ordered Sr1.5Ca1.5N2 [P2_1/m] by ML-r2SCAN meta-GGA → shear modulus G 28 GPa
NaO4TiTl [Pnma] by ML-r2SCAN meta-GGA → shear modulus G 34 GPa
Ga2Ge [P2/m] by ML-r2SCAN meta-GGA → shear modulus G 28 GPa
O4PPbPd [Pnma] by ML-r²SCAN+U → shear modulus G 27 GPa
AcAuF6 [P-1] by ML-r2SCAN meta-GGA → shear modulus G 21 GPa
Ga2Hf8Si [C2/m] by ML-r2SCAN meta-GGA → shear modulus G 54 GPa
Ca3Li2O14P4 [P2_1/c] by ML-r²SCAN+U → shear modulus G 37 GPa
Cr2Mo2Te5 [C2/m] by ML-r2SCAN meta-GGA → shear modulus G 27 GPa
NaO6Si2Y [C2/c] by ML-r2SCAN meta-GGA → shear modulus G 51 GPa
Cu3NbS2Se2 [Cmm2] by ML-r2SCAN meta-GGA → shear modulus G 27 GPa
Er4Ni3Ti2W6Y [Amm2] by ML-r2SCAN meta-GGA → shear modulus G 52 GPa
Hf5In5Te4S6 [P-6m2] by ML-r2SCAN meta-GGA → shear modulus G 20 GPa
Mg4Sb2Te3 [P-4m2] by ML-r2SCAN meta-GGA → shear modulus G 13 GPa
SeSiTe [I4_1/acd] by ML-r²SCAN+rVV10 → shear modulus G 10 GPa
CuO12Ta12 [Im-3m] by ML-r2SCAN meta-GGA → shear modulus G 158 GPa
NbCoGa [P63/mmc] by ML-r2SCAN meta-GGA → shear modulus G 92 GPa